Estimates only: a machine-learned model predicted what each named method would give, and no value below is a calculation or measurement. Some random noise has been added.

For a single aluminum interstitial held at a cluster of two Ge substituted next to a vacancy in diamond cubic Si (Fd-3m), the interstitial binding energy (relative to the existing neutral cluster and a distant neutral interstitial, positive if bound) expected from ML-predicted HSE06 hybrid DFT is 6.2 eV.
The ML-predicted HSE06 hybrid DFT number for the Eb (positive means attraction) for neutral pair from neutral constituents of interstitial Nb next to interstitial Ni in zinc-blende SiGe (F-43m, an ordered alloy) is 0.6 eV.
Checked the ML-predicted HSE06 hybrid DFT Eb (> 0 is attractive) for neutral defects for Ru on Si's site next to W on Si's site in zinc-blende SiGe (F-43m, an ordered alloy) and got 0.3 eV.
Within ML-predicted HSE06 hybrid DFT, the total binding energy (fully separated minus clustered, neutral charge states throughout) for a cluster of one Ga and three S substituted next to a vacancy in germanium comes to 6.49 eV.
Result for a complex of Y substituting for Si and a vanadium interstitial in zinc-blende SiGe (#216, alloy in an ordered configuration), ML-predicted HSE06 hybrid DFT level, complex binding energy for neutral defects (> 0 is attractive): about 2.3 eV.
At the ML-predicted HSE06 hybrid DFT level, the neutral-interstitial binding energy for diamond-cubic Ge (Fd-3m) containing one tantalum atom in an interstitial position attached to the vacancy-dopant cluster Be2V is 2.8 eV.
System: the Cᵢ-Li_Ge complex in zincblende SiGe (alloy in an ordered configuration); functional: ML-predicted HSE06 hybrid DFT; binding energy of the complex (neutral defects, energy released on pairing): about 3.7 eV.
For the neutral-interstitial binding energy for diamond-cubic Ge (Fd-3m) containing a single carbon interstitial attached to a vacancy with three C on neighbouring lattice sites, the ML-predicted HSE06 hybrid DFT value is 5.0 eV.
